formula & symmetry & system & functional & remark & result \\
\hline
In$_4$CdSb$_4$Se & R3m & H$_{i}$ center & an ML model of the study of a defect (r2SCAN+rVV10, against HSE06's band edges) & further charges may be stable & defect's formation energy in mid-gap, under the growth that favours it 1.52 eV \\
lithium metaaluminate & P4/n & O$_{i}$ center, optimal growth conditions for forming the defect & ML-r2SCAN with HSE06 band edges & further charges may be stable & formation energy with Fermi level in mid gap 2.13 eV \\
BiErSr$_2$O$_6$ & C2/m & Mg$_{Er}$ center & an ML model of the study of a defect (r2SCAN, against HSE06's band edges) & further charges may be stable & defect's formation energy in mid-gap, under the growth that favours it 0.43 eV \\
Lu2O3 & Pnma & Pm on Lu's site, in the growth that favours it most & ML-r2SCAN with HSE06 band edges & further charges may be stable & formation energy with Fermi level in mid gap 0.54 eV \\
Sr2Zr7O16 & R-3 & N on O's site, in the growth that favours it most & ML-r2SCAN with HSE06 band edges & further charges may be stable & formation energy with Fermi level in mid gap 1.26 eV \\
Ga$_3$LiCs$_2$F$_{12}$ & R$\bar{3}$m & Mg$_{Li}$ center, optimal growth conditions for forming the defect & ML-r2SCAN with HSE06 band edges & further charges may be stable & formation energy with Fermi level in mid gap -1.56 eV \\
SnBeTl$_2$S$_4$ & I$\bar{4}$2m & Sn$_{Tl}$ center, optimal growth conditions for forming the defect & ML-r2SCAN with HSE06 band edges & further charges may be stable & formation energy with Fermi level in mid gap 0.55 eV \\
Bi$_2$S$_6$O$_{21}$ & P$\bar{1}$ & W$_{Bi}$ center, optimal growth conditions for forming the defect & ML-r2SCAN with HSE06 band edges & further charges may be stable & formation energy with Fermi level in mid gap 2.05 eV \\
SrGa2Ge2O8 & P21/c & Al on Ge's site, in the growth that favours it most & ML-r2SCAN with HSE06 band edges & further charges may be stable & formation energy with Fermi level in mid gap 1.09 eV \\
SrAs & P$\bar{6}$2m & Se$_{As}$ center, optimal growth conditions for forming the defect & ML-r2SCAN+rVV10 with HSE06 band edges & further charges may be stable & formation energy with Fermi level in mid gap 0.80 eV \\
RhZrSb & F$\bar{4}$3m & C$_{Sb}$ center, optimal growth conditions for forming the defect & ML-r2SCAN with HSE06 band edges & further charges may be stable & formation energy with Fermi level in mid gap 4.92 eV \\
KNb3O8 & Cmcm & N on O's site, in the growth that favours it most & ML-r2SCAN with HSE06 band edges & further charges may be stable & formation energy with Fermi level in mid gap 2.62 eV \\